Rough figures, taken from calculations and perturbed at random

formula  symmetry  system  theory  remark  result
rhombohedral AlLaO3  -  Va_O-Va_O complex  approximate HSE06  -  binding energy (neutral pair from neutral constituents, > 0 is attractive) 0.44 eV
OZn  -  Va_Zn-Li_Zn complex  approximate HSE06  -  acceptor ionization energy (−1/0) 0.55 eV
GaN  -  Cd_Ga-C_Ga complex  approximate HSE06  -  (0/+1) donor level above the valence band 0.07 eV
alpha-quartz O2Si  -  Zr_Si-P_Si complex  approximate HSE06  the host may rearrange around P_Si–Zr_Si(-1)  binding energy ((P_Si–Zr_Si)^{-1} from P_Si^{-1} + Zr_Si^{0}, > 0 is attractive) 1.13 eV
zincblende Si0.5Ge0.5  -  O_i-P_Ge complex, alloy in an ordered configuration  approximate HSE06  -  binding energy (Fermi energy at the conduction band edge, > 0 is attractive) 0.16 eV
HfO4Si  No. 141  Ni hopping between interstitial positions, zircon-type, charge state +2, unpaired electrons: 2  approximate HSE06  -  migration energy along [0 0 1] 1.01 eV
tetragonal SrTiO3  I4/mcm  Nb on Ti's site next to a vacancy of Sr  approximate HSE06  sensitive to the host's soft mode; the perfect host can distort, which the reference lacks; the host may rearrange around Nb_Ti–v_Sr(+2); a lower state of Nb_Ti–v_Sr(+2) may be missing; the host may rearrange around v_Sr(0)  binding energy ((Nb_Ti–Va_Sr)^{+2} from Nb_Ti^{+1} + Va_Sr^{0} + h⁺, > 0 is attractive) 0.46 eV
cubic O3Sc2  No. 206  Va_Sc-N_O complex  approximate HSE06  -  binding energy ((N_O–Va_Sc)^{-3} from N_O^{0} + Va_Sc^{-3}, > 0 is attractive) 0.33 eV
sinoite (N2OSi2)  -  Va_O-Al_Si complex  approximate HSE06  -  binding energy (Fermi energy at the conduction band edge, > 0 is attractive) -0.64 eV
θ-Al2O3  C2/m  F on O's site next to N on O's site  approximate HSE06  -  binding energy (neutral pair from neutral constituents, > 0 is attractive) 4.19 eV
In2O3  No. 206  W hopping between interstitial positions, bixbyite, charge state +4  approximate r2SCAN  In r2SCAN a form with the displaced host atom further from the guest, or the host further rearranged, lies up to 1.2 eV below the lowest compact form; If the spin changes on the way, to 2 unpaired electrons, the barrier in r2SCAN could be as low as 1.58 eV; If the spin changes on the way, to 2 unpaired electrons, the barrier in HSE06 could be as low as 1.50 eV  3D migration barrier 1.64 eV
GaInO4Zn  No. 10  Si_Ga-Mg_Zn complex, alloy in an ordered configuration  approximate HSE06  -  binding energy (neutral pair from neutral constituents, > 0 is attractive) -0.27 eV
zinc-blende GaP  F-43m  Te on P's site next to interstitial H  approximate HSE06  -  binding energy (Fermi energy at the conduction band edge, > 0 is attractive) 0.4 eV
ZrO2  P21/c  Ag migration by the interstitial mechanism, monoclinic, charge +2, unpaired electrons: 1  approximate r2SCAN  -  3D migration barrier 3.17 eV
HfO2  Pca21  C on O's site next to Y on Hf's site  approximate HSE06  the host may rearrange around C_O–Y_Hf(+5); C_O–Y_Hf(+5) may not be converged; the host may rearrange around C_O(+6); C_O(+6) may not be converged  binding energy ((C_O–Y_Hf)^{+5} from C_O^{+6} + Y_Hf^{-1}, > 0 is attractive) 0.76 eV
cubic Y2O3  Ia-3  Hf on Y's site next to N on O's site  approximate HSE06  Hf_Y–N_O(+5) may not be converged  (+3/+5) transition level above the valence band 1.4 eV